ML estimates (not first-principles results):

| formula | symmetry | case | method | remark | result |
|---|---|---|---|---|---|
| AuMoSe2 | P63/mmc | - | ML-r2SCAN | - | unscreened plasma frequency 2.04 eV |
| SnSe2 | P2_1/c | Sb substituting for Sn | ML-DD-RSH-CAM | further charges may be stable | (-/0) CTL above the VBM 1.96 eV |